Estimated by a model fitted to DFT

α-Al2O3 (R-3c), Cl at a site normally held by O directly beside a single Be atom replacing Al
functional: ML-estimated HSE06
remark: shallow levels aren't counted
(+3/+2) level measured from the valence band maximum: 0.04 eV

HfZrO4 (Pc), La_Hf-V_Hf complex, an ordered alloy
functional: surrogate HSE06
remark: shallow levels aren't counted
transition level above valence band (-3/-5): 2.25 eV